Compound	Method	Remark	Threshold voltage shift ΔV_th [V]
a-SiO2/a-HfO2 interface with Pb–Yb oxide interlayer (cation ratio 75:25)	ML-r2SCAN	a learned potential made the glass; this method failed a lab check; the HfO2 is largely crystalline	-0.763
a-SiO2/a-HfO2 interface with Te–Al oxide interlayer (cation ratio 75:25)	ML-r2SCAN	a learned potential made the glass; this method failed a lab check; the HfO2 is largely crystalline	-0.661
a-SiO2/a-HfO2 interface with Ho–Lu oxide interlayer (cation ratio 75:25)	ML-r2SCAN	a learned potential made the glass; this method failed a lab check; the HfO2 is largely crystalline	-0.314
a-SiO2/a-HfO2 interface with Tm–Sm oxide interlayer (cation ratio 75:25)	ML-r2SCAN	a learned potential made the glass; this method failed a lab check; the HfO2 is largely crystalline	-0.311